Surrogate-model predictions

Compound; Functional; Remark; Work of separation [J/m²]
film of Mo(110) on NaTmS2(0001); ML-estimated r2SCAN+rVV10; this method failed a lab check: work of separation; 1.07
film of Pd(110) on SrBi2O4(100); ML-estimated r2SCAN+rVV10; this method failed a lab check: work of separation; 1.02